Machine-learning estimates for known or invented materials (not first-principles results)

## cubic SnRuCoHf (F-43m)
ML-r2SCAN+rVV10 results
minimum principal-axis bare plasma energy ħω_p,min: 2.54 eV